# Neural-network predictions for known or invented materials (not simulated directly)

When the (11$\bar{2}$0) face of O$_3$PdSr (R$\bar{3}$c, #167) is calculated with ML-r2SCAN+rVV10, the valence band maximum below the vacuum level is 6.19 eV.

When the ZrRh$_3$–c-BN(001) interface is calculated with ML-r2SCAN meta-GGA, the interface energy E$_{int}$ is 3.67 J m-2.

When the CaAsSe$_3$ bilayer is calculated with ML-r2SCAN+rVV10 (remark: this method failed a lab check), the reversible work of separation per unit interface area is 0.248 J m-2.

When Sc(OH)3 (R-3) is calculated with ML-HSE06 hybrid DFT, the formation energy per atom is -2.02 eV per atom.

When the NbC–Si(001) interface is calculated with ML-r2SCAN meta-GGA, the interface energy E$_{int}$ is 1.05 J m-2.

We ran ML-r2SCAN meta-GGA on the HfMo$_2$–3C-SiC(001) interface and found that its interface energy E$_{int}$ is 1.72 J m-2.

We ran ML-HSE06 hybrid DFT on O$_7$SrV$_3$ (P2/c, #13) and found that its estimated E$_{gap}$ is 3.17 eV.

When a Zr-on-Y substitution in La$_3$O$_6$Y (R$\bar{3}$, #148) is calculated with ML-r2SCAN with HSE06 band edges (remark: further charges may be stable), the (-/0) level relative to the valence band maximum is 5.10 eV.